Estimated by a model fitted to DFT

At the ML-HSE06 level, interstitial Li and one Cr atom in an interstitial position on neighbouring sites in diamond shows a binding energy (positive if they attract) (Cr_i(+1) + Li_i(+1) → Cr_i–Li_i(+2)) of 0.08 eV. At the estimated HSE06 level, the Na_Zn-Zr_Zn pair in wurtzite ZnO in P63mc shows a binding energy (attraction positive) for Na_Zn(-1) + Zr_Zn(+2) → Na_Zn–Zr_Zn(+1) of 1.06 eV. According to ML-estimated HSE06, the Ni_Si substitutional defect directly beside one N atom in an interstitial position in zinc-blende SiGe in F-43m (an ordered alloy) has a binding energy of the +1 complex of 0.76 eV. According to estimated HSE06, B on Si's site next to In on C's site in 3C-SiC has a stabilization energy of the pair in B_Si(0) + In_C(+2) → B_Si–In_C(+2) of 2.75 eV. At the estimated HSE06 level, a single Nb atom replacing Zr next to Nb on the Zr sublattice in baddeleyite (ZrO2) shows a binding energy (positive if they attract) (between neutral defects) of 0.12 eV. According to ML-predicted HSE06, S at a site normally held by O as a nearest neighbour of substitutional Si on the O site in α-Al2O3 has a fixed-charge binding energy for S_O(0) + Si_O(-2) → S_O–Si_O(-2) of 0.74 eV. At the ML-estimated HSE06 level, a nearest-neighbor pair of a vacancy on the oxygen site and potassium on the yttrium site in bixbyite Y2O3 shows a stabilization energy of the pair in K_Y(-2) + v_O(+1) → K_Y–v_O(-1) of 1.15 eV. At the surrogate HSE06 level, Sn on Ga's site next to Sr on Ga's site in zinc-blende GaAs shows a binding energy at E_F = the conduction band's bottom of 0.27 eV. According to estimated HSE06, a single F interstitial adjacent to the Cu interstitial in m-HfO2 has a reaction energy gain for Cu_i(+2) + F_i(0) → Cu_i–F_i(+2) of 0.57 eV. At the ML-HSE06 level, the nearest-neighbour configuration of an extra O atom between lattice sites and the Lu-on-In substitution in bixbyite In2O3 shows an energy lowering upon pairing, Lu_In(0) + O_i(+1) → Lu_In–O_i(+1) of 0.42 eV. At the ML-predicted HSE06 level, Re on Al's site next to interstitial H in rhombohedral LaAlO3 in R-3c shows a binding energy (positive if they attract) (Re_Al(+3) + H_i(+1) → Re_Al–H_i(+4)) of -0.37 eV. At the surrogate HSE06 level, a single W vacancy adjacent to one C atom in place of a host W atom in bulk 2H-WSe2 shows a pair binding energy at total charge 0 of 0.99 eV.